Estimated by a model fitted to DFT

| crystal | theory | remark | work of separation [J m⁻²] |
|---|---|---|---|
| rhombohedral zinc metatitanate (0001) on top of rhombohedral gallium oxide (0001) | ML-r²SCAN+rVV10 | - | 2.58 |
| cubic ZrIr3(111) on top of cubic iridium(111) | ML-r²SCAN+rVV10 | - | 5.81 |
| tetragonal PdHg(110) on top of trigonal CaMg2As2(0001) | ML-r²SCAN+rVV10 | this method failed a lab check: work of separation | 1.18 |
| rhombohedral bismuth telluride (0001) on top of cubic gallium antimonide (111)B | ML-r²SCAN+rVV10 | - | 0.37 |
| Pm-3m TbZn(110) on P6/mmm TiB2(10-11) | ML-r²SCAN+rVV10 | - | 2.93 |
| cubic zinc gallate (110) on top of cubic copper(I) iodide (110) | ML-r²SCAN+rVV10 | - | 0.77 |
| Im-3m W(110) on Pa-3 FeS2(100) | ML-r²SCAN+rVV10 | this method failed a lab check: work of separation | 2.97 |
| orthorhombic titanium monosilicide (001) on top of hexagonal hafnium(10-10) | ML-r²SCAN+rVV10 | - | 3.58 |